Rough figures, taken from calculations and perturbed at random.

Here the binding energy E_b (neutral defects, positive if bound) for F on O's site next to N on O's site in beta-Ga2O3 (C2/m) is given by approximate DFT-HSE06 as 2.79 eV.
The binding energy E_b (neutral defects, positive if bound) obtained with approximate DFT-HSE06 for C on N's site next to S on N's site in wurtzite GaN (P63mc) is about 2.10 eV.
For substitutional Ga on Ge site 2 of plane 2, with 4 Ge nearest neighbors, in sample 1 of an amorphous Ti0.50Ge0.50 contact to Ge, the approximate r2SCAN (VASP, relaxed) shift in the Schottky barrier for electrons is about 0.3 eV.
For B on Si's site next to C on O's site in α-quartz SiO2 (P3221), the ε(0/−) − E_v expected from approximate PBE0 is 5.53 eV.
Next is the interface of In0.5Al0.5P grown on (001) In0.5Ga0.5P, where approximate DFT-HSE06 puts the valence band discontinuity ΔE_v (positive if higher in In0.5Al0.5P) at about -0.4 eV.
Note on a complex of Ge incorporated on the Si sublattice and P incorporated on the Si sublattice (GeSi–PSi) in β-Si3N4 (P63/m): minimum computed energy of the pair at 3.89 Å relative to the pair at its shortest separation (total charge +1) with approximate DFT-r2SCAN is -0.1 eV.
The table lists the approximate DFT-r2SCAN segregation free energy at grain boundaries (ΔF_seg) for a solid solution of carbon in ruthenium at a temperature of 400 K as -1.12 eV.
Applied to a solid solution of arsenic in cobalt at a temperature of 900 K, approximate DFT-r2SCAN gives the segregation free energy at grain boundaries (ΔF_seg) as about -0.80 eV.
Approximate DFT-HSE06 barrier to long-range migration in three dimensions for vacancy-mediated Si diffusion on the In sublattice in InP (q=-2): about 3.06 eV.
For Sb vacancy in zinc-blende GaSb (F-43m) (remark: v_Sb(-1) can rearrange into a lower defect; v_Sb can rearrange into a lower defect), approximate DFT-HSE06 gives the E_c − ε(+/−) as about 0.13 eV.
If approximate DFT-HSE06 is used for Al on Zr's site next to Sr on Hf's site in HfZrO4 (Pc, an ordered alloy) (remark: the host may rearrange around Al_Zr–Sr_Hf(-1)), the resulting binding energy E_b ((Al_Zr-Sr_Hf)^{-} from Al_Zr^{-} + Sr_Hf^{0}, positive if bound) is 1.32 eV.
Here the conduction band discontinuity ΔE_c (positive if higher in the second layer) for PbSnO3/BaSn0.5Ti0.5O3 on PbSnO3(001) (remark: this method failed a lab check: barrier for electrons) is given by approximate dielectric-dependent hybrid + SOC as about 0.9 eV.
